# Machine-learning estimates for known or invented materials (not simulated directly)

Si0.48Al0.39Sc0.13OxNy glass (N/(N+O) = 0.25) by an ML model of a learned potential => mass density ρ_m 2.85 g/cm3
amorphous Si62La31Y7 oxide by an ML model of a learned potential => mass density ρ_m 3.84 g/cm3